Machine-learning estimates (not simulated directly):

We ran ML-r2SCAN+rVV10 on Cmcm VB(010) on Imma BaAg2(011) and found that its contact potential is 1.74 eV.

When P63/mmc V2AlC(0001) on Pm-3m TbMg(100) is calculated with ML-r2SCAN+rVV10, the contact potential is 1.88 eV.

We ran ML-r2SCAN+rVV10 on Re(0001) [P6_3/mmc]/ScPt3(100) [Pm-3m], fit 2 and found that its contact potential is -0.24 eV.

When Ti5Si4(001) [P4_12_12]/TaO2(100) [P4_2/mnm], fit 2 is calculated with ML-r2SCAN+rVV10, the contact potential is -0.73 eV.

We ran ML-r2SCAN+rVV10 on YB6(111) [Pm-3m]/Ti3B4(001) [Immm] and found that its contact potential is 0.47 eV.

We ran ML-r2SCAN+rVV10 on I4/mmm TiAl3(101) on Pm-3m TmIn3(100), fit 4 and found that its contact potential is 0.51 eV.

When Pnnm CuSe2(010) on R3m NiS(11-20) is calculated with ML-r2SCAN+rVV10, the contact potential is -0.42 eV.

We ran ML-r2SCAN+rVV10 on ScS(100) [Fm-3m]/Hf5Te4(110) [I4/m] and found that its contact potential is -0.68 eV.

We ran ML-r2SCAN+rVV10 on MoP(10-11) [P-6m2]/SrPd5(10-10) [P6/mmm] and found that its contact potential is -0.98 eV.

When I-4 Ni3P(110) on Pnma TiSi(110) is calculated with ML-r2SCAN+rVV10, the contact potential is 0.78 eV.

When ZrB2(10-11) [P6/mmm]/Ni3N(0001) [P6_322] is calculated with ML-r2SCAN+rVV10, the contact potential is -1.09 eV.

We ran ML-r2SCAN+rVV10 on TiGe2(111) [Fddd]/Ru(10-11) [P6_3/mmc] and found that its contact potential is -0.55 eV.

We ran ML-r2SCAN+rVV10 on HoMg(110) [Pm-3m]/Ti5Si3(10-10) [P6_3/mcm] and found that its contact potential is -0.15 eV.

When TaGe2(0001) [P6_222]/Cr5B3(101) [I4/mcm], fit 2 is calculated with ML-r2SCAN+rVV10, the contact potential is -0.33 eV.

We ran ML-r2SCAN+rVV10 on Zr3AlN(010) [Cmcm]/MgAg(100) [Pm-3m] and found that its contact potential is -0.17 eV.

We ran ML-r2SCAN+rVV10 on W5Si3(101) [I4/mcm]/W(110) [Im-3m] and found that its contact potential is -0.34 eV.

We ran ML-r2SCAN+rVV10 on Nb3Te(111) [Pm-3n]/AuSn(10-11) [P6_3/mmc], fit 2 and found that its contact potential is -0.91 eV.

When Fm-3m TaC(100) on P6/mmm BaAg5(0001) is calculated with ML-r2SCAN+rVV10, the contact potential is -0.40 eV.

We ran ML-r2SCAN+rVV10 on P-6m2 MoP(10-11) on P42/mnm RuO2(110) and found that its contact potential is -1.14 eV.

When Fm-3m Ag(110) on Pm-3m HfIr3(110) is calculated with ML-r2SCAN+rVV10, the contact potential is -0.51 eV.

When NdTe(100) [Fm-3m]/HoTl(100) [Pm-3m], fit 2 is calculated with ML-r2SCAN+rVV10, the contact potential is -0.41 eV.

When Ni3Sn4(100) [C2/m]/Zr5Te4(110) [I4/m] is calculated with ML-r2SCAN+rVV10, the contact potential is 0.76 eV.

We ran ML-r2SCAN+rVV10 on Al(111) [Fm-3m]/Ni3Se2(01-12) [R32] and found that its contact potential is -0.62 eV.

We ran ML-r2SCAN+rVV10 on Ir(111) [Fm-3m]/Bi3Se4(0001) [R-3m] and found that its contact potential is 0.91 eV.

When TiIr3(111) [Pm-3m]/Er(10-11) [P6_3/mmc] is calculated with ML-r2SCAN+rVV10, the contact potential is 1.75 eV.

When CuAu(101) [P4/mmm]/LaTe(100) [Fm-3m] is calculated with ML-r2SCAN+rVV10, the contact potential is 2.21 eV.

We ran ML-r2SCAN+rVV10 on ScPd3(100) [Pm-3m]/TiW(100) [Fd-3m] [bcc (100)], fit 3 and found that its contact potential is 0.98 eV.

We ran ML-r2SCAN+rVV10 on Ti2AlC(0001) [P6_3/mmc]/CoGa3(111) [P4_2/mnm] and found that its contact potential is 0.23 eV.

When PaN(100) [Fm-3m]/NiSb2(101) [Pnnm] is calculated with ML-r2SCAN+rVV10, the contact potential is -2.03 eV.

When W5Si3(101) [I4/mcm]/TiAl(110) [P4/mmm] is calculated with ML-r2SCAN+rVV10, the contact potential is 0.55 eV.

We ran ML-r2SCAN+rVV10 on I41/amd Sn(100) on Fm-3m Cu(110), fit 3 and found that its contact potential is -0.42 eV.

We ran ML-r2SCAN+rVV10 on Ti5Si3(10-10) [P6_3/mcm]/CuSe2(010) [Pnnm] and found that its contact potential is -1.55 eV.